Learned estimates of DFT results

| formula | space group | functional | heat of formation [eV/atom] |
|---|---|---|---|
| Tc2GaAlGe2 | C2 | ML-HSEsol | -0.4 |
| calcium iridium copper germanide Ca₂Ir₄CuGe₃ | P4̄m2, tetragonal | ML-DFT (r2SCAN) | -0.6 |
| Cs2La3Ni5Cl5 | P-3m1 | ML-r2SCAN+rVV10 | -1.4 |
| calcium silver indium germanide Ca₂Ag₃In₄Ge | P4̄m2, tetragonal | ML-DFT (r2SCAN) | -0.3 |